Surrogate-model predictions

TiSi2 [Fddd], N migration by the vacancy mechanism, C54, on Si's site, paired with a vacancy of Si by ML-r²SCAN -> migration barrier 1.3 eV
ceria (CeO2) [Fm-3m], complex of a vacancy on the cerium sublattice and a potassium-on-cerium substitution by surrogate HSE (remark: shallow levels aren't counted) -> transition level ε(−/3−) measured from the VBM 1.45 eV
cadmium telluride (CdTe), tin–vacancy pair moving on the cadmium sublattice, q = 0 by estimated r²SCAN -> migration barrier 1.46 eV
IGZO (InGaZnO4) [P2/m], complex of an iron interstitial and a zinc-on-gallium antisite defect, modeled as an ordered alloy by estimated HSE (remark: shallow levels aren't counted) -> transition level ε(3+/2+) measured down from the CBM 2.59 eV
zinc oxide (ZnO), complex of a phosphorus-on-oxygen substitution and a magnesium-on-zinc substitution by ML-HSE -> pair binding energy for Mg_Zn⁰ + P_O⁰ -> (Mg_Zn–P_O)⁰ (isolated defects minus complex) -0.2 eV
bixbyite indium oxide [Ia-3], complex of a zirconium-on-indium substitution and an yttrium-on-indium substitution by estimated HSE -> pair binding energy for Y_In⁰ + Zr_In⁺ -> (Y_In–Zr_In)⁺ (isolated defects minus complex) 0.07 eV
zinc selenide (ZnSe), complex of a fluorine interstitial and a hafnium-on-zinc substitution by surrogate HSE (remark: shallow levels aren't counted) -> transition level ε(+/0) measured from the VBM 2.33 eV
2H-MoS2 [P63/mmc], Be on Mo's site next to Re on Mo's site by estimated HSE -> pair binding energy for Be_Mo²⁻ + Re_Mo⁰ -> (Be_Mo–Re_Mo)²⁻ (isolated defects minus complex) 0.98 eV
cassiterite (tin dioxide), complex of a boron-on-tin substitution and an arsenic-on-tin substitution by ML-predicted HSE (remark: shallow levels aren't counted) -> transition level ε(+/0) measured from the VBM 0.72 eV
AlN [P63mc], Re migration by the interstitial mechanism, wurtzite, charge +1 by surrogate r²SCAN -> migration barrier 2.3 eV
C [Fd-3m], Mg on C's site next to interstitial K by ML-predicted HSE -> pair binding energy for Mg_C²⁻ + K_i⁺ -> (Mg_C–K_i)⁻ (isolated defects minus complex) 3.24 eV
β-Si3N4 [P63/m], B on Si's site next to Zr on Si's site by ML-estimated HSE -> pair binding energy for B_Si⁻ + Zr_Si⁰ -> (B_Si–Zr_Si)⁻ (isolated defects minus complex) 0.35 eV
zinc telluride (ZnTe), complex of a nitrogen interstitial and a scandium-on-zinc substitution by ML-estimated HSE -> pair binding energy for neutral defects (isolated defects minus complex) 2.37 eV
WSe2 [P63/mmc], Pt migration by the interstitial mechanism, bulk 2H, charge 0 by estimated r²SCAN -> migration barrier 1.28 eV
4H-silicon carbide, complex of a copper interstitial and the carbon self-interstitial by ML-predicted HSE -> pair binding energy for C_i⁻ + Cu_i⁺ -> (C_i–Cu_i)⁰ (isolated defects minus complex) 1.9 eV
gallium arsenide (GaAs), complex of a sodium-on-gallium substitution and a magnesium-on-gallium substitution by surrogate HSE -> pair binding energy for Mg_Ga⁻ + Na_Ga⁻ -> (Mg_Ga–Na_Ga)²⁻ (isolated defects minus complex) -0.11 eV
wurtzite GaN [P63mc], Li on Ga's site next to interstitial Cu by estimated HSE -> pair binding energy for Li_Ga²⁻ + Cu_i⁺ -> (Li_Ga–Cu_i)⁻ (isolated defects minus complex) 2.32 eV
MgO [Fm-3m], Ba migration by the vacancy mechanism, rock-salt, on Mg's site, paired with a vacancy of Mg, charge -2 by ML-HSE -> migration barrier 2.75 eV
β-gallium oxide, complex of a nitrogen-on-oxygen substitution and a carbon-on-oxygen substitution by ML-HSE -> pair binding energy for C_O²⁺ + N_O⁻ -> (C_O–N_O)⁺ (isolated defects minus complex) 2.65 eV
rhombohedral lanthanum aluminate [R-3c], complex of an yttrium-on-lanthanum substitution and a sodium-on-lanthanum substitution by ML-HSE (remark: shallow levels aren't counted) -> transition level ε(0/−) measured from the VBM 0.51 eV
α-alumina [R-3c], complex of a strontium-on-aluminum substitution and a lanthanum-on-aluminum substitution by surrogate HSE -> pair binding energy for La_Al⁰ + Sr_Al⁻ -> (La_Al–Sr_Al)⁻ (isolated defects minus complex) 0.27 eV
zirconia (ZrO2) [P42/nmc], tungsten hopping between interstitial positions, tetragonal, q = +6 by estimated r²SCAN -> migration barrier 3.12 eV
wurtzite beryllium oxide, complex of a sulfur-on-oxygen substitution and a boron-on-beryllium substitution by ML-HSE (remark: shallow levels aren't counted) -> transition level ε(+/−) measured from the VBM 7.06 eV
aluminum arsenide (AlAs), ruthenium hopping between interstitial positions, q = +1 by surrogate r²SCAN -> migration barrier 0.94 eV